ML-HSE06 hybrid DFT predicts that Gd₃SeO₆(BO₃) [P6₃] has a predicted energy gap of 5.2 eV.
ML-HSE06 + SOC predicts that GaAs0.9375Sb0.0625/Si on Si0.15625Ge0.84375(001) (remark: this method failed a lab check) has a valence-band offset (GaAs₀.₉₃₇₅Sb₀.₀₆₂₅ minus Si) of 0.2 eV.